{"compound": "C2/c MgGeO3(11-1) on Pna21 BeSiN2(010)", "method": "ML-r2SCAN+rVV10 with HSE06 band edges", "valence-band edge of MgGeO3 above that of BeSiN2 [eV]": -0.93}
{"compound": "CdTe (110) (F-43m) deposited on CuGaS2 (101) (I-42d)", "method": "ML-r2SCAN+rVV10 with HSE06 band edges", "valence-band edge of CdTe above that of CuGaS2 [eV]": 0.08}
{"compound": "Cu2ZnSiS4 (010) (Pmn2_1) deposited on BaO (100) (Fm-3m)", "method": "ML-r2SCAN+rVV10 with HSE06 band edges", "valence-band edge of Cu2ZnSiS4 above that of BaO [eV]": -0.54}
{"compound": "F-43m InSb(110) on C2/c BiVO4(110)", "method": "ML-r2SCAN+rVV10 with HSE06 band edges", "valence-band edge of InSb above that of BiVO4 [eV]": 2.50}